Compound & Space group & Functional & Bare conduction-electron plasma energy E$_p$ [eV] \\
\hline
CaNiRhP$_2$ & I4/mmm & ML-r2SCAN & 3.48 \\
ScTi$_3$N & Pm$\bar{3}$m & ML-r2SCAN & 3.01 \\
Sc$_5$SC$_5$ & C2/m & ML-r2SCAN & 2.61 \\
SrAuLaAl$_2$ & I4mm & ML-r2SCAN & 3.39 \\